Rough figures, taken from calculations and perturbed at random

4H-silicon carbide, Cl_{C}-V_{C} associate by approximate hybrid DFT (HSE06) => Eb (Cl_{C}[+2] + V_{C}[0] ⇌ (Cl_{C}–V_{C})[+2], energy cost of separating the pair) 1.72 eV
m-hafnium oxide, Si_{Hf}-W_{Hf} associate by approximate hybrid DFT (HSE06) => (+1/0) charge transition level above the VBM 4.12 eV
α-quartz silica, C_{Si}-C_{Si} associate by approximate hybrid DFT (HSE06) (remark: the host may rearrange around C_Si–C_Si(-1)) => Eb (C_{Si}[0] + C_{Si}[0] + e⁻ ⇌ (C_{Si}–C_{Si})[-1], energy cost of separating the pair) 1.7 eV
wurtzite AlN (P63mc), Si on Al's site next to Y on Al's site by approximate hybrid DFT (HSE06) => Eb (Si_{Al}[-1] + Y_{Al}[0] ⇌ (Si_{Al}–Y_{Al})[-1], energy cost of separating the pair) 0.6 eV
α-Al2O3 (R-3c), C on Al's site next to Ti on Al's site by approximate hybrid DFT (HSE06) (remark: C_Al–Ti_Al(-4) has rearranged away from the named sites; the host may rearrange around C_Al–Ti_Al(-4); the host may rearrange around C_Al(-3)) => Eb (C_{Al}[-3] + Ti_{Al}[-1] ⇌ (C_{Al}–Ti_{Al})[-4], energy cost of separating the pair) 1.23 eV
wurtzite gallium nitride (P6_3mc), As_{N}-Fe_{Ga} associate by approximate hybrid DFT (HSE06) => Eb (Fermi energy at the valence band edge, energy cost of separating the pair) 0.84 eV
monoclinic ZrO2 (P21/c), Nb on Zr's site next to Sc on Zr's site by approximate hybrid DFT (HSE06) => Eb (Nb_{Zr}[0] + Sc_{Zr}[-1] ⇌ (Nb_{Zr}–Sc_{Zr})[-1], energy cost of separating the pair) -0.07 eV
bixbyite yttrium oxide (Ia-3), platinum interstitial migration, doubly positive by approximate DFT (r2SCAN) => E_mig for 3D diffusion 1.15 eV
C (Fd-3m), O on C's site next to O on C's site by approximate hybrid DFT (HSE06) => (0/-1) charge transition level above the VBM 3.94 eV
ZB gallium arsenide, As_{Ga}-Te_{As} associate by approximate hybrid DFT (HSE06) => Eb (As_{Ga}[0] + Te_{As}[+1] + e⁻ ⇌ (As_{Ga}–Te_{As})[0], energy cost of separating the pair) 0.43 eV
diamond cubic silicon, Sb_{Si}-Se_{Si} associate by approximate hybrid DFT (HSE06) => Eb (Sb_{Si}[+1] + Se_{Si}[0] + e⁻ ⇌ (Sb_{Si}–Se_{Si})[0], energy cost of separating the pair) 0.36 eV
alpha-quartz germanium dioxide, Al_{Ge}-Si_{Ge} associate by approximate hybrid DFT (HSE06) => (+1/0) charge transition level above the VBM 0.59 eV
rutile titanium dioxide, F_{O}-Mg_{Ti} associate by approximate hybrid DFT (HSE06) (remark: sensitive to the host's soft mode; the host may rearrange around F_O–Mg_Ti(+1)) => Eb (Fermi level at the host's own trapped hole's level, energy cost of separating the pair) 0.2 eV
Cu2O (Pn-3m), Zn on Cu's site next to interstitial H by approximate hybrid DFT (HSE06) => (+2/+1) charge transition level above the VBM 0.83 eV
beta-silicon nitride, V_{Si}-O_{i} associate by approximate hybrid DFT (HSE06) (remark: the host may rearrange around v_Si–O_i(-5); v_Si–O_i(-5) may not be converged; the host may rearrange around v_Si–O_i(-6); v_Si–O_i(-6) may not be converged; v_Si–O_i can rearrange into a lower defect) => (-5/-6) charge transition level above the VBM 4.37 eV
hexagonal La2O3 (P-3m1), Al on La's site next to F on O's site by approximate hybrid DFT (HSE06) => Eb (Al_{La}[-1] + F_{O}[+1] ⇌ (Al_{La}–F_{O})[0], energy cost of separating the pair) 0.72 eV
β-gallium oxide (C2/m), C_{O}-Ge_{Ga} associate by approximate hybrid DFT (HSE06) (remark: the host may rearrange around C_O–Ge_Ga(+7); C_O–Ge_Ga(+7) may not be converged; C_O–Ge_Ga(+5) may not be converged; the host may rearrange around C_O–Ge_Ga(+5)) => (+7/+5) charge transition level above the VBM 0.78 eV
ZnS (F-43m), O migration by the interstitial mechanism, zinc-blende, charge -2 by approximate DFT (r2SCAN) => E_mig for 3D diffusion 1.79 eV